Task: estimate the ML-r2SCAN+rVV10 result for orthorhombic Cu1 La1 S2 Sr1 Te1 (space group Cmcm, #63).
Answer: hole effective mass 0.81 mₑ

Task: estimate the ML-r2SCAN+rVV10 result for AlHBr2 (space group C2/c).
Answer: hole effective mass 2.34 mₑ

Task: estimate the ML-r2SCAN+rVV10 result for triclinic C2H5CdN3O5S (space group P-1, #2).
Answer: hole effective mass 11.3 mₑ

Task: estimate the ML-r2SCAN+U+rVV10 result for monoclinic Br4 Cl3 S1 V3 (space group Cm, #8).
Answer: hole effective mass 6.8 mₑ